Estimated by a model fitted to DFT

## Mo2N (001) on InGaSb2 (100) [zincblende (110)]
ML-estimated r²SCAN+rVV10 results
remark: this method failed a lab check: work of separation
ideal work of separation (W_sep): 1.6 J/m2